Properties predicted by machine learning for real and hypothetical materials (not first-principles results).

With ML-r2SCAN shifted to the HSE06 gap, we obtain for KO3Sb (space group P2_12_12_1, #19) an optical birefringence at 589 nm of 0.030.

Calculations on Ga4Re3 (space group Cm, #8) with ML-r2SCAN meta-GGA yield a g(E_F) of 0.387 per eV per atom.

Calculations on ZrSe3 (space group P21/m) with ML-r2SCAN+rVV10 yield a Debye temperature (Θ_D) of 230 K.

Calculations on LaRu2Sn2B (space group P4/mmm) with ML-r2SCAN meta-GGA yield an ω_p,min of 3.29 eV.